About these data: all values are estimated by a machine-learned model of the named method and are neither calculated nor measured. Some random noise has been added.

For the total neutral-cluster binding energy for a cluster of two Se and two N substituted next to a vacancy in diamond cubic Si, the ML-estimated HSE06 value is about 10.5 eV.
Property: work of separation; system: the interface between W (110) and Ta-terminated TaN (101̄2) (tungsten carbide type) containing S at a coverage of 0.42 ML (remark: not checked against measurements); ML-estimated r2SCAN value: 3.0 J m⁻².
We report the ML-estimated r2SCAN energy of segregation (dopant at the optimal interface site minus dopant in the semiconductor) for the ZrIr₃ (relaxed from COD 1523584)/Si (111) heterointerface hosting the O_i defect (remark: an idealized interface) as about -0.6 eV.
ML-estimated r2SCAN predicts the segregation energy (dopant energy at the best interface site minus that inside the semiconductor) for the ZrGa/Si (110) interface with the Sb_Si substitutional defect (remark: an idealized interface) to be about -0.8 eV.
Method: ML-estimated HSE06; property: association energy (energy cost of separating the pair) for neutral defects; structure: interstitial Co next to interstitial Ru in wurtzite AlN (P63mc); value: 1.06 eV.
ML-estimated r2SCAN puts the relaxed work of adhesion for a layer of Rh (001) on a substrate of spinel-structured ZnGa₂O₄ (001) with a sheet density of 8.7e14 P atoms per cm² sandwiched between them (remark: not checked against measurements) at 0.5 J m⁻².
For a system consisting of the Ag interstitial at the junction of ErS and Si (111) (remark: an idealized interface), the ML-estimated r2SCAN interfacial segregation energy (energy at the preferred interface site, taking the semiconductor interior as zero) is -3.1 eV.
Here the work of adhesion (energy per area to part the interface into relaxed surfaces, leaving the impurity where the energy is lower) for the Pd (001)/W-terminated CuAl2-structured W₂B (001) interface with 13.0 atoms of N per square nanometre (remark: this method has passed no lab check, and failed one on pairs that react) is given by ML-estimated r2SCAN+rVV10 as 2.2 J m⁻².
Applied to the interface between TiN (001) and caesium chloride-structured RuSi (110) containing 1.0e15 P atoms per square centimetre (remark: this method has passed no lab check, and failed one on pairs that react), ML-estimated r2SCAN+rVV10 gives the film-substrate work of separation (including relaxation, with the impurity remaining on the surface where it is more stable) as 1.49 J m⁻².
